A fitted model's guesses for possibly hypothetical materials.

Calculations on Ca3 Ni1 P2 [Pnma] with ML-HSE yield an estimated electronic band gap of 0.5 eV.
With ML-HSE, we obtain for SrZnAsH [R-3] an estimated electronic band gap of 1.9 eV.
With ML-DD-r2SCANH with spin-orbit coupling, we obtain for C9H5AsS2 [P21/c] an estimated electronic band gap of 3.8 eV.
Calculations on Cs3GaSe3 [P21/c] with ML-HSE yield an estimated electronic band gap of 3.2 eV.
Calculations on Ba2Li3Mn10Cl32 [I4/mmm] with ML-HSE yield an estimated electronic band gap of 0.0 eV.
With ML-HSE, we obtain for H1 In2 K5 Li1 N1 S5 [P-1] an estimated electronic band gap of 3.3 eV.
With ML-HSE, we obtain for Sb12H12BiI3N2 [P-1] an estimated electronic band gap of 1.2 eV.
With ML-HSE, we obtain for Br3 H2 Zn1 [P-1] an estimated electronic band gap of 5.2 eV.
Calculations on Bi1 F20 Sb3 [C2] with ML-HSE yield an estimated electronic band gap of 4.5 eV.
Calculations on Ca7Zr2TeRu7O27 [Immm] with ML-GW (G₀W₀@HSE06) yield an estimated electronic band gap of 1.4 eV.
Calculations on CuZn3W4O16 [P2] with ML-HSE yield an estimated electronic band gap of 3.2 eV.
Calculations on Ga8 O48 Ru16 Sr3 Zn1 [P1] with ML-HSE yield an estimated electronic band gap of 1.4 eV.
With ML-HSE, we obtain for RbLaMo2O8 [P-3m1] an estimated electronic band gap of 5.7 eV.
Calculations on Cr7 K24 O28 V1 [P1] with ML-HSE yield an estimated electronic band gap of 2.6 eV.
With ML-HSE, we obtain for ordered Ta3I3.5Br3.5 [Cmce] an estimated electronic band gap of 1.5 eV.
Calculations on C7H8CuN4S2 [P-1] with ML-HSE yield an estimated electronic band gap of 2.8 eV.
With ML-HSE, we obtain for C20H20Y6O8Zn [P21] an estimated electronic band gap of 4.2 eV.
Calculations on Sr3CdHfSi3O12 [Ia-3] with ML-HSE yield an estimated electronic band gap of 5.3 eV.
Calculations on C8 Li1 Mn4 N12 U1 [R3m] with ML-HSE yield an estimated electronic band gap of 2.2 eV.
With ML-HSE, we obtain for B4 I4 Sb1 [Cmcm] an estimated electronic band gap of 1.9 eV.
With ML-HSE, we obtain for Au4 Ge1 Si3 Sr2 [P-4m2] an estimated electronic band gap of 0.0 eV.
Calculations on K2RbTa2Sb3O14 [P-1] with ML-HSE yield an estimated electronic band gap of 4.4 eV.
With ML-HSE, we obtain for KCr3VS8 [I-4m2] an estimated electronic band gap of 0.7 eV.
Calculations on Ga8 Ge1 O28 Si7 [P1] with ML-HSE yield an estimated electronic band gap of 5.7 eV.
With ML-HSE, we obtain for F4 Mg1 Te1 U1 [C2/m] an estimated electronic band gap of 1.4 eV.
Calculations on F9 Fe1 H1 N3 Sr3 [P31m] with ML-HSE yield an estimated electronic band gap of 4.2 eV.
Calculations on Ag1 Ra1 Tb1 Te3 [P-1] with ML-HSE (remark: 4f levels left out) yield an estimated electronic band gap of 1.5 eV.
Calculations on B2 Ca3 O12 Si3 [Ia-3d] with ML-HSE yield an estimated electronic band gap of 7.1 eV.
With ML-HSE, we obtain for LiCa2SiN3 [P21/c] an estimated electronic band gap of 3.9 eV.
Calculations on Bi2 Co2 O8 Te1 [Aem2] with ML-HSE yield an estimated electronic band gap of 2.9 eV.
Calculations on Ca3 Sb4 Y2 [C2221] with an ML model of an optimally tuned hybrid with spin-orbit coupling yield an estimated electronic band gap of 0.5 eV.
Calculations on Ba1 O3 Tc1 [C2/m] with ML-HSE yield an estimated electronic band gap of 2.5 eV.